Task: estimate the ML-r²SCAN result for MgZrAlCuSn in R3.
Answer: absorption of a small sphere in water (400 to 700 nm) 11.2 μm²/μm³

Task: estimate the ML-r²SCAN result for Cu₄Ag₆P₂Pd₂₅S₃ in Pmmm.
Answer: cohesive energy 4.01 eV/atom

Task: estimate the ML-HSE06+D3 result for Li2HfSe3 in C2/m.
Answer: net magnetic moment 0.000 μB per atom

Q: What does ML-r²SCAN give for BaLa2NiO5 in Immm?
A: The magnetisation is 0.001 T.

Q: What does ML-r²SCAN give for a neutral Co vacancy defect in La₂CoIn in P4̄3m (under cobalt-rich conditions)?
A: The change of net moment is 1.55 μB.

Task: estimate the ML-r²SCAN result for Rb7WAu4O2 in Immm.
Answer: density 5.74 g/cm³

Task: estimate the ML-r²SCAN result for Cr₆CoNi₄Ge₂Ru₄ in Amm2.
Answer: unscreened plasma energy of free electrons 2.33 eV

Q: What does ML-r2SCAN+SOC give for Cs₃KCl₄ in Cmmm?
A: The conduction spin splitting coefficient α is 0.0000 eV Å.

Task: estimate the ML-r²SCAN result for La₂Pd₄CuGe₃ in P4̄m2.
Answer: elastic constant (C44) 38.6 GPa

Q: What does ML-r2SCAN+SOC give for CaZnO2 in Cmcm?
A: The valence spin splitting coefficient α is 0.0000 eV Å.

Q: What does ML-r2SCAN+rVV10 shifted to the HSE06 gap give for TlInMnSe3 in P-1?
A: The efficiency of an ideal solar cell 0.5 μm thick by direct absorption is 22.4 %.

Task: estimate the ML-r2SCAN+U result for Ni₃HfO₅ in P1̄.
Answer: magnetisation 0.002 T